Calculated results with some random noise added

Hf0.5Zr0.5O2 in hafnia's polar orthorhombic form, with Hf and Zr in alternate (001) planes, La_Hf-La_Zr complex / approximate HSE06 / reaction energy gain for La_Hf(-1) + La_Zr(-1) → La_Hf–La_Zr(-2) -0.21 eV
HfO2 in Pca21, complex of a N_O substitution and substitutional nitrogen on the oxygen sublattice / approximate HSE06 / stabilization energy of the pair in N_O(0) + N_O(+1) → N_O–N_O(+1) 2.32 eV